crystal & space group & system & functional & remark & result \\
\hline
Rh2O3(II)-type Ga2O3 & - & Ga interstitial (Ga_i) & ML-DFT-HSE06 & further charges may be stable & (+1/0) thermodynamic transition level above the valence band edge 4.42 eV \\
Al5As3Si3 & Cm & (010) face & ML-DFT-r2SCAN & - & ionisation energy 5.28 eV \\
magnesium fluoride (MgF2) & P4_2/mnm & interstitial Al atom (Al_i), in the growth that favours it most & ML-r²SCAN with HSE06 band edges & further charges may be stable & formation energy (EF = Eg/2) 0.61 eV \\
TlSn on amorphous Al2O3 & - & - & ML-DFT-r2SCAN & a learned potential made the glass & unrelaxed work of separation 0.28 J m-2 \\
MgCdZn2S4 & I-42m & Mg on Zn's site, in the growth that favours it most & ML-r²SCAN+rVV10 with HSE06 band edges & further charges may be stable & formation energy (EF = Eg/2) 0.00 eV \\
Fm-3m Cu(111) on Fm-3m CaF2(110), fit 2 & - & - & ML-r²SCAN+rVV10 with HSE06 band edges & this method failed a lab check & n-type Schottky barrier height 4.10 eV \\
PtGe2Si21O48 & P4/mmm & - & ML-DFT-r2SCAN & - & high-frequency dielectric constant 3.50 \\
cubic InAs (110) deposited on orthorhombic GeS (001), fit 3 & - & - & ML-r²SCAN+rVV10 with HSE06 band edges & - & valence-band offset (film minus the substrate) 0.00 eV \\
titanium germanide (Ti6Ge) & R-3m & (10-14) face & ML-DFT-r2SCAN & - & γ_surf 2.00 J m-2 \\
Ra3Y2AlIn3Te12 & P-4 & at 300 K & ML-r²SCAN+rVV10 & - & phonon thermal conductivity of the isotopically pure crystal 0.55 W/(m K) \\
intermetallic Sc2Nb5V4Pt12 & R-3m & - & ML-DFT-r2SCAN & - & predicted bandgap energy 0.00 eV \\
Sr2PdO4 & Pbam & - & ML-DFT-HSE06 & - & high-frequency dielectric constant 4.99 \\
KSrB5O9 & P2_1/c & - & ML-DFT-r2SCAN & - & electron band mass 0.61 m0 \\
C3H5CdCl3N2 & C2/c & - & ML-r²SCAN+rVV10 & - & electron band mass 2.64 m0 \\
Cmcm BaZnOS(010) on F-43m AlP(110) & - & - & ML-r²SCAN+rVV10 with HSE06 band edges & - & valence-band offset (film minus the substrate) -1.10 eV \\
yttrium platinum selenide (Y2PtSe4) & P4_2/mnm & substitutional Er on the Pt site (Er_Pt), in the growth that favours it most & ML-r²SCAN+rVV10 with HSE06 band edges & further charges may be stable & formation energy (EF = Eg/2) 1.42 eV \\
Ca4Mn3AlO10 & Pm & - & ML-r²SCAN+U & - & bulk modulus K 136 GPa \\
non-crystalline lutetium titanium oxide (Ti/(Lu+Ti) = 0.11) & - & - & ML-r²SCAN with HSE06's shift & a learned potential made the glass; this method failed a lab check & predicted Eg (Tauc) 4.45 eV \\
single-layer phosphorene on a Ti (0001) electrode & - & - & ML-r²SCAN+rVV10 with HSE06 band edges & this method failed a lab check & n-type Schottky barrier height 0.84 eV \\
CsPaOCl4 & C2/m & - & ML-DFT-HSE06 & - & predicted bandgap energy 4.48 eV \\
CuZn4S4F & P2_13 & - & ML-DFT-r2SCAN & - & bulk modulus K 75 GPa \\
tantalum oxide (Ta2O5) & C2/c & - & ML-DFT-r2SCAN & - & κL (avg., isotopically pure, 300 K, r2SCAN-BTE) 8.9 W/(m K) \\
CaAl2In8 & I4/mmm & - & ML-DFT-r2SCAN & - & bulk modulus K 45.8 GPa \\
mercury aluminum telluride (HgAl2Te4) & Pc & - & ML-DFT-HSE06 & - & predicted bandgap energy 1.93 eV \\
tetragonal Ba2ZrO4 (110)/monoclinic ScTaO4 (010) interface & - & - & ML-r²SCAN+rVV10 & this method failed a lab check & work of separation W_sep 1.37 J m-2 \\
ordered In0.25Ga0.25Al0.5Sb & I-4 & - & ML-r²SCAN+rVV10 & - & bulk modulus K 54 GPa \\
cadmium phosphide (CdP2) & P4_32_12 & substitutional C on the P site (C_P) & ML-DFT-HSE06 & further charges may be stable & (+1/0) thermodynamic transition level above the valence band edge 0.38 eV \\
cubic InSb (110) deposited on monoclinic Sc2Si2O7 (010) & - & - & ML-r²SCAN+rVV10 with HSE06 band edges & - & valence-band offset (film minus the substrate) 3.58 eV \\
non-crystalline SrSiTiOx (Sr:Si:Ti = 63:31:6) & - & - & ML-DFT-r2SCAN & a learned potential made the glass & formation energy E_f -3.20 eV per atom \\
Ag(001) on YTaO4(010) (M′-fergusonite structure) & - & - & ML-r²SCAN+rVV10 with HSE06 band edges & - & n-type Schottky barrier height 1.03 eV \\
intermetallic TaPt2Cu & I4/mmm & (116) face & ML-DFT-r2SCAN & - & electron work function 4.75 eV \\
I4/mmm Bi2O2Se(103) on P21/c BaO2H2(001) & - & - & ML-r²SCAN+rVV10 with HSE06 band edges & - & valence-band offset (film minus the substrate) 2.00 eV \\